According to ML-r2SCAN+rVV10, ZnMnFeNbO6 (R3) has a bulk modulus of 179 GPa. At the ML-DFT-r2SCAN level, orthorhombic Ba4Ag3Al (Pmm2, no. 25) shows an estimated band gap of 0.00 eV. At the ML-DFT-r2SCAN level, amorphous Ti54Al34Zr12 (remark: a learned potential made the glass) shows a density of 4.36 g/cm³. According to ML-r2SCAN with hybrid band edges, after melting in r2SCAN, the amorphous B0.6Ti0.4O1.5–SiGe interface (remark: this method failed a lab check) has an electron barrier of 1.24 eV. At the ML-r2SCAN+rVV10 level, R-3m Y2C (0001) on R-3m KLaO2 (10-14), fit 2 (remark: this method failed a lab check) shows a work of separation of 0.83 J/m². According to ML-r2SCAN with HSE06 band edges, C on N's site in GaAl7N8 (Cm) (remark: further charges may be stable) has a transition level above valence band (0/-1) of 1.81 eV. At the ML-r2SCAN+rVV10 level, the orthorhombic KSnCl3(101) surface (Pnma, no. 62) shows a surface energy of 0.21 J/m2. At the ML-DFT-r2SCAN level, orthorhombic ZnPt2Au3 (Imm2, no. 44) shows an estimated band gap of 0.00 eV. At the ML-DFT-r2SCAN level, largely disordered CuSr on top of amorphous Al2O3, with 7 interfacial O atoms per nm² (remark: a learned potential made the glass; this method failed a lab check) shows an effective work function of 3.32 eV. According to ML-r2SCAN+rVV10, amorphous Si82Cu18 oxynitride with 7% N (remark: a learned potential made the glass) has a Young's modulus of 73 GPa. At the ML-r2SCAN with HSE06 band edges level, the Cr(Zr) defect in rhombohedral CaY2ZrO6 (R3, no. 146) (optimal growth conditions for forming the defect) (remark: further charges may be stable) shows a formation energy with Fermi level in mid gap of 0.76 eV. At the ML-r2SCAN+U level, the V(O)^{0} defect in monoclinic Sr2Ti3Nb4O18 (P21/c, no. 14) (at the O-rich extreme) shows a formation energy of 4.90 eV. At the ML-DFT-r2SCAN level, orthorhombic Sr3Pt2In2 (Pbcm, no. 57) shows an estimated band gap of 0.00 eV. At the ML-RPBE level, the (301) surface of Sc3Co5B2 (P4/mbm) shows an adsorption energy of O by RPBE of -2.19 eV. At the ML-DFT-r2SCAN level, orthorhombic MgMnInS4 (Imma, no. 74) shows an estimated band gap of 0.00 eV. At the ML-DFT-r2SCAN level, tetragonal Ta5InSb2 (P-4m2, no. 115) shows a shear modulus of 57 GPa. At the ML-r2SCAN with HSE06 band edges level, the H(i) defect in matlockite-type NdOCl (optimal growth conditions for forming the defect) (remark: further charges may be stable) shows a formation energy with Fermi level in mid gap of 1.48 eV. According to ML-r2SCAN with HSE06 band edges, RuZn3 on AlGaN2(000-1) (remark: this method failed a lab check) has an electron barrier of 2.55 eV. At the ML-r2SCAN+rVV10 level, Ca2Ni4SbAs3 (P-4m2) shows a shear modulus of 38.6 GPa. According to ML-DFT-r2SCAN, monoclinic Li3TaO4 (C2/c, no. 15) (remark: without LO-TO splitting) has a highest zone-center phonon of 805 cm-1. According to ML-r2SCAN+rVV10 with HSE06 band edges, monolayer GaS on NiSi2(110) (remark: this method failed a lab check) has an electron barrier of 1.08 eV. According to an ML model of a learned potential, silicon strontium scandium oxynitride glass (Sr/(Si+Sr+Sc) = 0.13, Sc/(Si+Sr+Sc) = 0.09, N/(N+O) = 0.2) has a density of 2.85 g/cm³. According to ML-r2SCAN+rVV10, triclinic Ba6Hg3Sb4P2 (P1, no. 1) has a bulk modulus of 36.4 GPa. At the ML-DFT-r2SCAN level, amorphous Si54Ca38Y8 oxynitride with 20% N (remark: a learned potential made the glass) shows a static dielectric constant of 10.0. At the ML-r2SCAN+rVV10 level, La3NaSiTe7 (P63) shows a shear modulus of 21.8 GPa. At the ML-r2SCAN with HSE06's shift level, amorphous Ba42Si28Ti24La6 oxide (remark: a learned potential made the glass; this method failed a lab check) shows an estimated Tauc gap of 4.82 eV. According to ML-DFT-r2SCAN, orthorhombic VCr2Ga (Ama2, no. 40) (remark: without LO-TO splitting) has a highest zone-center phonon of 274 cm-1. According to ML-DFT-r2SCAN, dilute-limit Ti incorporation in W has a heat of solution from its element of -0.75 eV. According to ML-r2SCAN+rVV10 with HSE06 band edges, a P63/mmc Ru (10-10)/Pnnm RuSb2 (101) stack (remark: this method failed a lab check) has an electron barrier of 0.25 eV. According to ML-r2SCAN with hybrid band edges, the amorphous Dy0.8Al0.2O1.09N0.27–monolayer MoS2 interface (remark: a learned potential made the glass; this method failed a lab check; 4f levels left out) has an electron barrier of 2.86 eV. According to ML-r2SCAN with HSE06 band edges, Mn on V's site in TlVO(SO4)2 (P212121) (in the growth that favours it most) (remark: further charges may be stable) has a formation energy with Fermi level in mid gap of 1.83 eV. According to ML-DFT-r2SCAN, the Pd(100) surface has a surface energy of 1.76 J/m2.